Machine-learning estimates, not calculations

surrogate r2SCAN+rVV10 gives R-3m Bi(01-12) on P4/mmm PdHg(101) a work of separation of 1.34 J/m².
surrogate r2SCAN+rVV10 predicts that I-42d MgGeP2(110) on Cmm2 V2MoO8(010) has a work of separation of 1.25 J/m².
surrogate r2SCAN+rVV10 predicts that ScRh3(111)/PtTe2(0001) has a work of separation of 1.98 J/m².
surrogate r2SCAN+rVV10 predicts that CsBr(110)/YVO4(110) has a work of separation of 0.41 J/m².
surrogate r2SCAN+rVV10 gives LaBi(100)/TaN(10-10) [P-6m2] a work of separation of 1.23 J/m².
surrogate r2SCAN+rVV10 gives Ir(100)/RbCaF3(110) (remark: this method failed a lab check: work of separation) a work of separation of 0.75 J/m².
surrogate r2SCAN+rVV10 gives NbIr(101)/Mo2C(010) a work of separation of 4.59 J/m².
surrogate r2SCAN+rVV10 predicts that NbTe4(100)/Mo(110) has a work of separation of 2.09 J/m².
surrogate r2SCAN+rVV10 gives the La(001)/Ca-terminated CaSnO3(010) interface (remark: this method failed a lab check: a work of adhesion's change between two substrates) a work of separation of 1.32 J/m².
surrogate r2SCAN+rVV10 predicts that BaCO3(001)/BeO(10-10) has a work of separation of 0.46 J/m².
surrogate r2SCAN+rVV10 gives AuZn(110)/ZnPtF6(01-12) (remark: this method failed a lab check: work of separation) a work of separation of 0.87 J/m².
surrogate r2SCAN+rVV10 predicts that TaNi3(010)/CoSi(110) has a work of separation of 4.53 J/m².
surrogate r2SCAN+rVV10 gives HfSi2(021)/ZrSe3(001) (remark: this method failed a lab check: work of separation) a work of separation of 0.75 J/m².
surrogate r2SCAN+rVV10 predicts that Fm-3m YSe(100) on F-43m CdS(110) (remark: this method failed a lab check: work of separation) has a work of separation of 0.9 J/m².
surrogate r2SCAN+rVV10 predicts that LaOBr(001)/AlAs(110) has a work of separation of 0.18 J/m².
surrogate r2SCAN+rVV10 gives SnNb2O6(001)/LiNbO3(11-20) a work of separation of 1.38 J/m².
surrogate r2SCAN+rVV10 gives Os(0001)/Ta(100) a work of separation of 5.48 J/m².
surrogate r2SCAN+rVV10 gives P-43m Cu3TaTe4(110) on Cmc21 BaZnF4(010) a work of separation of 0.39 J/m².
surrogate r2SCAN+rVV10 predicts that LaSb(100)/NbAu2(10-10) has a work of separation of 2.58 J/m².
surrogate r2SCAN+rVV10 gives Yb(111)/Sc2C(01-11) a work of separation of 1.67 J/m².
surrogate r2SCAN+rVV10 predicts that Ta2Si(101)/hexagonal C(0001) has a work of separation of 0.7 J/m².
surrogate r2SCAN+rVV10 gives Cu2ZnGeS4(001)/AlSb(110) a work of separation of 0.45 J/m².
surrogate r2SCAN+rVV10 gives YCo5(11-21)/hexagonal CdS(10-10) (remark: this method failed a lab check: work of separation) a work of separation of 1.8 J/m².
surrogate r2SCAN+rVV10 gives the Os(0001)/MgAl2O4(001) interface (remark: this method failed a lab check: a work of adhesion's change between two substrates) a work of separation of 0.9 J/m².
surrogate r2SCAN+rVV10 predicts that RuGa2(111)/ThCu2P2(10-11) has a work of separation of 1.55 J/m².
surrogate r2SCAN+rVV10 predicts that NiFe2O4(100) [spinel (110)]/ThO2(111) has a work of separation of 0.96 J/m².
surrogate r2SCAN+rVV10 gives Im-3m Fe(110) on I4/m Ta4N5(100) a work of separation of 2.96 J/m².
surrogate r2SCAN+rVV10 gives YCrO3(100)/GaP(110) a work of separation of 1.65 J/m².
surrogate r2SCAN+rVV10 gives CuAl(11-2)/TaB(001) a work of separation of 4.04 J/m².
surrogate r2SCAN+rVV10 predicts that ZnF2(100)/BaB2Se6(001) has a work of separation of 0.41 J/m².
surrogate r2SCAN+rVV10 gives P4/nmm AgLaOS(001) on F-43m ThNiSn(100) a work of separation of 1.87 J/m².
surrogate r2SCAN+rVV10 predicts that I4/mmm MoSi2(110) on P63/mcm Ta5N6(0001) has a work of separation of 2.76 J/m².